All results below come from a machine-learned surrogate that estimates what the named method would give; none is a calculation or measurement. Some random noise has been added.

In the case of the W (110)/B-terminated HfB₂ (0001) interface after the addition of 8.2e14 atoms/cm² of magnesium (remark: not checked against measurements), the relaxed separation work (lower of the values for leaving the impurity on the film or on the substrate) from estimated r2SCAN is 2.1 J/m².
In the case of the Ta/Si (110) interface with substitutional nitrogen on the Si site (remark: an idealized interface), the interfacial segregation energy from estimated r2SCAN is -3.95 eV.
Estimated r²SCAN+rVV10 puts the work of adhesion (energy per area to part the interface into relaxed surfaces, leaving the impurity where the energy is lower) for W (110) bonded to PtSi (111) with a sheet density of 9.0e14 nitrogen atoms per cm² in between (remark: this method has passed no lab check, and failed one on pairs that react) at 2.09 J/m².
Estimated HSE06 | the Br-Mg pair (Br_Te–Mg_Zn) in zinc-blende ZnTe | binding energy of the complex (neutral pair from neutral constituents, energy cost of separating the pair) | 0.87 eV
If you need the separation energy per unit area (after relaxation, impurity kept on the side that minimizes the energy) for a film of Ir (111) on PtCoO₂ (011̄2) with 7.2 atoms of aluminum per square nanometre at the interface (remark: this method has passed no lab check, and failed one on pairs that react), estimated r²SCAN+rVV10 gives about 3.1 J/m².
Estimated r²SCAN+rVV10 puts the work of separation after relaxation for the Ni (111)/Bi₂O₃ (1̄01) interface after the addition of 0.50 ML of aluminum (remark: this method failed a lab check: a work of adhesion's change between two substrates) at about 2.09 J/m².
Method: estimated r²SCAN+rVV10; property: relaxed separation work (lower of the values for leaving the impurity on the film or on the substrate); structure: Rh (001) on PtCoO₂ (011̄2) with 3/4 ML of boron trapped beneath the film (remark: this method has passed no lab check, and failed one on pairs that react); value: 2.88 J/m².
The predicted best-site segregation energy for a single zinc interstitial at the interface of PtGe₂ on Si (001) (remark: an idealized interface), using estimated r2SCAN, is about -2.66 eV.
Q: What is the estimated HSE06 association energy (neutral pair from neutral constituents, positive if bound) for a substitutional magnesium impurity at the silicon site neighboring nickel at an interstitial site in zinc-blende Si0.5Ge0.5 (F-43m, an ordered alloy)? A: 1.61 eV.
System: a lanthanum-for-aluminum substitution complexed with a carbon interstitial in alpha-alumina; functional: estimated HSE06; E_bind (isolated defects minus complex) for neutral pair from neutral constituents: 0.9 eV.
This section concerns the ($\mathrm{H_{i}}$–$\mathrm{Nb_{Zr}}$) defect complex in monoclinic zirconium dioxide (P2$_1$/c), whose pairing energy for neutral defects (positive if bound) in estimated HSE06 is 1.0 eV.
In estimated HSE06, the binding energy (neutral pair from neutral constituents, positive if bound) associated with the Pd–Mn complex (Pd(Zr)–Mn(i)) in ordered Hf0.5Zr0.5O2 (Pc, monoclinic, compositionally ordered alloy) is about 6.17 eV.
Note that the estimated r²SCAN+rVV10 relaxed work of adhesion for Ta₃N₅ (011) coated with Cu (111), with carbon impurities at 1.3e15 cm⁻² at the boundary (remark: this method failed its lab check) is 0.8 J/m².
